Calculated results with some random noise added

Q: What does approximate HSE06 give for the nearest-neighbour configuration of a single Li interstitial and one S atom in place of a host O atom in monoclinic HfO2 (remark: some electrons of S_O–Li_i(0) may be the host's own; a level of S_O–Li_i may be missing)?
A: The transition level above valence band (+1/0) is 5.34 eV.